ML-r2SCAN gives a neutral yttrium vacancy defect (Vac_Y) in Pt3Bi5Mg5Y3 in P4/nmm, #129 (Y-rich conditions) a defect formation energy of 3.05 eV.
ML-r2SCAN predicts that a neutral fluorine vacancy defect (Vac_F) in Ag2Cs3F9 in P-3m1, #164 (F-rich conditions) has a defect formation energy of 1.58 eV.
ML-r2SCAN predicts that a neutral Zr vacancy in ZrCuAu in I4mm (Zr-rich) has a defect formation energy of 1.86 eV.
ML-r2SCAN predicts that a neutral Co vacancy in La6Co2Ag in Immm (Co-rich) has a defect formation energy of 0.28 eV.
ML-r2SCAN predicts that a neutral palladium vacancy defect (Vac_Pd) in PdSrP in P63/mmc, #194 (Pd-rich conditions) has a defect formation energy of 1.34 eV.
ML-r2SCAN predicts that a neutral barium vacancy defect (Vac_Ba) in In7Au2Ba3 in R-3m, #166 (Ba-rich conditions) has a defect formation energy of 2.38 eV.
ML-r2SCAN gives a neutral germanium vacancy defect (Vac_Ge) in Cr4Th2Ge5 in Ibam, #72 (Ge-rich conditions) a defect formation energy of 1.58 eV.
ML-r2SCAN+rVV10 predicts that a neutral I vacancy in Tl4PbI6 in Ama2 (I-rich) has a defect formation energy of 2.53 eV.
ML-r2SCAN predicts that a neutral nitrogen vacancy defect (Vac_N) in ZnSi2N3 in Cmc21, #36 (N-rich conditions) has a defect formation energy of 4.15 eV.
ML-r2SCAN predicts that a neutral oxygen vacancy defect (Vac_O) in TaGaRa2O6 in Fm-3m, #225 (O-rich conditions) has a defect formation energy of 5.85 eV.
ML-r2SCAN predicts that a neutral N vacancy in Hf5Nb3N8 in Im-3m (N-rich) has a defect formation energy of 0.50 eV.
ML-r2SCAN predicts that a neutral selenium vacancy defect (Vac_Se) in CuNdLi2OSeS in P4/nmm, #129 (Se-rich conditions) has a defect formation energy of 3.47 eV.